{"formula": "CsCu2S2(001)", "sg": "I4/mmm", "xc": "ML-r2SCAN meta-GGA", "work function φ [eV]": 1.4}
{"formula": "C10H12La2O14", "sg": "P-1", "xc": "ML-r2SCAN and r2SCAN+rVV10", "total (electronic + ionic) dielectric constant": 5.6}
{"formula": "monoclinic BiO2(100)/tetragonal CaGeN2(110) heterostructure", "xc": "ML-r2SCAN+rVV10 with HSE06 band edges", "valence-band edge of the film above that of the substrate [eV]": -1.2}
{"formula": "glassy Y0.51Ta0.49O0.995N0.663", "xc": "ML-r2SCAN meta-GGA", "remark": "a learned potential made the glass", "estimated E_gap (incl. tail states) [eV]": 2.9}